ML estimates for possibly hypothetical materials:

We ran ML-r2SCAN meta-GGA on KPtGa2 [P-3m1] and found that its bulk modulus is 33.2 GPa.
We ran ML-r2SCAN meta-GGA on ZrCoRuSi<sub>2</sub> [I-4m2] and found that its bulk modulus is 202 GPa.
We ran ML-r2SCAN meta-GGA on HfTiBe<sub>2</sub>Si<sub>2</sub> [P-3m1] and found that its bulk modulus is 149 GPa.
When TiCrNi2Ge4O14 [Pbam] is calculated with ML-r2SCAN+U, the bulk modulus is 199 GPa.
We ran ML-r2SCAN meta-GGA on La<sub>4</sub>PS<sub>2</sub> [Cmcm] and found that its bulk modulus is 67 GPa.
We ran ML-r2SCAN+rVV10 on ZrTiRh2Bi2 [Pm] and found that its bulk modulus is 140 GPa.
We ran ML-GGA-PBEsol on Mo<sub>2</sub>Si<sub>5</sub> [I4/mmm] and found that its bulk modulus is 195 GPa.
We ran ML-r2SCAN meta-GGA on Zr<sub>4</sub>CoAl<sub>3</sub> [Pmm2] and found that its bulk modulus is 111 GPa.
We ran ML-r2SCAN meta-GGA on InAl<sub>7</sub>Te<sub>16</sub>O<sub>44</sub> [P1] and found that its bulk modulus is 55 GPa.
When CaOs3B2 [P6/mmm] is calculated with ML-r2SCAN meta-GGA, the bulk modulus is 243 GPa.
When ZrSnSeS3 [Pmn21] is calculated with ML-r2SCAN+rVV10, the bulk modulus is 32.4 GPa.
When CaMg<sub>2</sub>N<sub>2</sub> [I4/mcm] is calculated with ML-r2SCAN meta-GGA, the bulk modulus is 97 GPa.